{"compound": "Y8As4S3", "space_group": "#12", "method": "ML-DFT-r2SCAN", "plasma frequency [eV]": 2.97}
{"compound": "SnZrNi2O6", "space_group": "#146", "system": "(10-11) slab", "method": "ML-DFT-r2SCAN", "γ_surf [J/m^2]": 1.56}
{"compound": "amorphous Ga21Te38Se41", "method": "ML-r²SCAN+rVV10", "remark": "a learned potential made the glass", "modulus of elasticity [GPa]": 22.7}
{"compound": "CaTi0.5Hf0.5O3/NaSbO3 interface, strained to SrTiO3 (001)", "method": "an ML model of a dielectric-dependent hybrid with spin–orbit coupling", "remark": "this method failed a lab check", "barrier height for electrons going from the first layer to the second layer [eV]": -2.35}
{"compound": "B9H12O5", "space_group": "P-1", "method": "ML-r²SCAN+rVV10", "effective mass of electrons [m_e]": 5.5}
{"compound": "C12H18O2S", "space_group": "#5", "system": "(10-2) slab", "method": "ML-DFT-r2SCAN", "ionization potential (IP) [eV]": 5.12}
{"compound": "Hf3S4", "space_group": "#12", "method": "ML-DFT-r2SCAN", "K0 [GPa]": 101}
{"compound": "ScMn5Ge3Os3", "space_group": "#12", "method": "ML-DFT-r2SCAN", "plasma frequency [eV]": 1.77}
{"compound": "a-Al0.7Y0.3O1.5 on a 4H-SiC substrate", "method": "ML-r²SCAN with hybrid band edges", "remark": "a learned potential made the glass; this method failed a lab check", "conduction band offset (insulator minus the semiconductor) [eV]": 0.84}
{"compound": "C2H5N3Se2", "space_group": "#4", "method": "ML-TASK", "estimated band-gap energy [eV]": 2.39}
{"compound": "C10Li8ClThN3O2", "space_group": "#2", "system": "(100) slab, from the bulk band edges", "method": "ML-r²SCAN+rVV10", "ionization potential (IP) [eV]": 4.64}
{"compound": "CoY4Se2S", "space_group": "#10", "method": "ML-r²SCAN+rVV10", "K0 [GPa]": 75}